Estimates, from a fitted model

Columns: ML-estimated Debye temperature θ_D [kelvins]; ML-estimated highest phonon frequency [cm⁻¹]; ML-estimated formation enthalpy [eV/atom]
IrGe2 | 255 228 -0.29
Na3Zn12Te3As2P9 | 273 350 -0.41
Si5Se8 | 176 556 -0.52
LiAl0.14Zn0.86 | 342 410 -0.21
LaNi2P1.6Ge0.4 | 404 333 -1.0
HoMg2 | 276 242 -0.11
DyOs2Sb2 | 233 233 -0.35
Co1.14Cd0.86CrGa | 332 282 -0.06
BiCoSb | 276 249 -0.07
MgMn6Zn6 | 366 290 -0.10
Re0.76Ru0.24 | 427 171 -0.10
ZrAu2Sn | 165 143 -0.56
Ag0.88Nb3O0.1N3.9 | 463 718 -0.9
Si8Se3 | 336 538 -0.22
Ti3AlSe2 | 396 368 -1.0
Tm2Ge2Ni | 311 245 -0.9
YInCo4 | 325 278 -0.23
InFeAgTe2S | 172 306 -0.35
Co13Eu | 391 322 -0.02
CeBr2 | 155 180 -2.1
YTlCu4 | 284 240 -0.23
Dy4Hf3Ge3O18 | 441 851 -3.3
ZrTi2Mn (Im-3m, no. 229) | 307 273 -0.13
TiNi2Si | 373 313 -0.66